Estimates, from a fitted model

Columns: ML-estimated band-gap energy [eV]; ML-estimated enthalpy of formation ΔH_f [eV/atom]
KV1.82P0.18I3O13, 2.31 -1.23
Mg3Mn2Ge3Mo2N10, 2.09 -0.66
TiH2N2, 2.61 -0.76
BaLiBi3S6, 1.03 -0.87
La2Hf0.3Zr1.7O7, 4.87 -3.86
SrSbO2N, 2.54 -1.69
Rb3Mg4Br2Cl9, 7.24 -2.23